Estimates for ideal, clean interfaces

Task: estimate the surrogate r2SCAN+rVV10 result for La2O2Te(103) covered by Pt(110) (remark: this method failed a lab check: work of separation).
Answer: ideal work of separation 2.1 J/m^2

Q: What does surrogate r2SCAN+rVV10 give for VIr3(111) covered by NbRh3(111)?
A: The ideal work of separation is 6.1 J/m^2.

Q: What does surrogate r2SCAN+rVV10 give for SrBi2Ta2O9(100) covered by Gd3BiO3(100)?
A: The ideal work of separation is 1.8 J/m^2.

Q: What does surrogate r2SCAN+rVV10 give for I4/mmm TiGa3(001) on Fd-3m YIr2(100)?
A: The ideal work of separation is 4.2 J/m^2.

Task: estimate the surrogate r2SCAN+rVV10 result for the PbO(001)/Sb(0001) interface (remark: this method failed a lab check: a work of adhesion's change between two substrates).
Answer: ideal work of separation 0.3 J/m^2

Task: estimate the surrogate r2SCAN+rVV10 result for ferroelectric orthorhombic HfO2(110) covered by TiSe(10-10) (remark: this method failed a lab check: work of separation).
Answer: ideal work of separation 0.9 J/m^2

Q: What does surrogate r2SCAN+rVV10 give for Mo2B(101) covered by WB(001)?
A: The ideal work of separation is 5 J/m^2.

Q: What does surrogate r2SCAN+rVV10 give for NdScO3(101) covered by LaCuOS(001)?
A: The ideal work of separation is 1.4 J/m^2.

Task: estimate the surrogate r2SCAN+rVV10 result for RuGa2(001) covered by Li2O(111).
Answer: ideal work of separation 0.7 J/m^2

Q: What does surrogate r2SCAN+rVV10 give for CoGa(110) covered by Co2FeAl(111)?
A: The ideal work of separation is 3.4 J/m^2.

Task: estimate the surrogate r2SCAN+rVV10 result for K(100) covered by hexagonal YSi2(10-11).
Answer: ideal work of separation 0.7 J/m^2

Task: estimate the surrogate r2SCAN+rVV10 result for Pm-3m LaCd(111) on Pbam Ca2SnO4(010) (remark: this method failed a lab check: work of separation).
Answer: ideal work of separation 3.2 J/m^2

Task: estimate the surrogate r2SCAN+rVV10 result for Fm-3m LaS(100) on I-43d Bi4Si3O12(110) (remark: this method failed a lab check: work of separation).
Answer: ideal work of separation 1.1 J/m^2

Q: What does surrogate r2SCAN+rVV10 give for RbSmS2(10-14) covered by BaAgSb(11-20)?
A: The ideal work of separation is 0.7 J/m^2.

Q: What does surrogate r2SCAN+rVV10 give for cubic BN(110) covered by VTc(100) (remark: this method failed a lab check: work of separation)?
A: The ideal work of separation is 2.7 J/m^2.

Task: estimate the surrogate r2SCAN+rVV10 result for BaMg2Bi2(10-11) covered by Mo5Si3(100) (remark: this method failed a lab check: work of separation).
Answer: ideal work of separation 1.7 J/m^2

Task: estimate the surrogate r2SCAN+rVV10 result for La2GeI2(0001) covered by NiPS3(001).
Answer: ideal work of separation 0.2 J/m^2

Task: estimate the surrogate r2SCAN+rVV10 result for the MgAl2O4(001)/Rh(001) interface (remark: this method failed a lab check: a work of adhesion's change between two substrates).
Answer: ideal work of separation 1.2 J/m^2

Task: estimate the surrogate r2SCAN+rVV10 result for CuFeO2(01-12) covered by WSi2(101) (remark: this method failed a lab check: work of separation).
Answer: ideal work of separation 1.9 J/m^2

Task: estimate the surrogate r2SCAN+rVV10 result for Cmcm YGe(001) on Fm-3m ErAs(100).
Answer: ideal work of separation 1.3 J/m^2

Q: What does surrogate r2SCAN+rVV10 give for the TiSi-terminated Ti5Si3(0001)/Nb(110) interface (remark: this method has passed no lab check, and failed one on pairs that react)?
A: The ideal work of separation is 4 J/m^2.

Task: estimate the surrogate r2SCAN+rVV10 result for Pd3B(110) covered by Ti4O5(001).
Answer: ideal work of separation 2.4 J/m^2

Q: What does surrogate r2SCAN+rVV10 give for Ca2Ge(011) covered by Ni3B(011) (remark: this method failed a lab check: work of separation)?
A: The ideal work of separation is 2.7 J/m^2.

Task: estimate the surrogate r2SCAN+rVV10 result for LuRh2(100) covered by TmAu(100).
Answer: ideal work of separation 3.6 J/m^2

Task: estimate the surrogate r2SCAN+rVV10 result for hexagonal MoTe2(0001) covered by NbSb2(10-1) (remark: this method failed a lab check: work of separation).
Answer: ideal work of separation 0.3 J/m^2

Task: estimate the surrogate r2SCAN+rVV10 result for In2Ge2O7(110) covered by α-W(100) (remark: this method failed a lab check: work of separation).
Answer: ideal work of separation 3.1 J/m^2

Q: What does surrogate r2SCAN+rVV10 give for Fd-3m Ge(110) on Pnma GdScO3(001)?
A: The ideal work of separation is 1.5 J/m^2.

Task: estimate the surrogate r2SCAN+rVV10 result for AlF3(0001) covered by As2Te3(100).
Answer: ideal work of separation 0.2 J/m^2

Q: What does surrogate r2SCAN+rVV10 give for Al(111) covered by TiTc(100)?
A: The ideal work of separation is 5.1 J/m^2.

Q: What does surrogate r2SCAN+rVV10 give for Mg2Sn(111) covered by Mg2PN3(100)?
A: The ideal work of separation is 0.9 J/m^2.

Task: estimate the surrogate r2SCAN+rVV10 result for V6C5(0001) covered by PtCoO2(0001).
Answer: ideal work of separation 6.8 J/m^2

Task: estimate the surrogate r2SCAN+rVV10 result for TiGe2(010) covered by ThIr5(10-10).
Answer: ideal work of separation 3.7 J/m^2